Estimates for ideal, clean interfaces

[ML-r2SCAN+rVV10] BiI₃(0001) [R3̄]/CaF₂(111) [Fm3̄m]: work of interfacial separation = 0.2 J/m²
[ML-r2SCAN+rVV10] I4/mcm Mo5Si3(110) on Pnma YScO3(001) (remark: this method failed a lab check: work of separation): work of interfacial separation = 1.8 J/m²